| crystal | symmetry | case | theory | remark | result |
|---|---|---|---|---|---|
| Ca2MgO3 | P-3m1, no. 164 | Ca-site Li (LiCa) | ML-r2SCAN with HSE06 band edges | further charges may be stable | charge-state transition level (−/0) referenced to the VBM 1.01 eV |
| Ca4AcIr | I4/m, no. 87 | (001) surface | ML-r2SCAN | - | Cl adsorption energy (r2SCAN) -3.15 eV |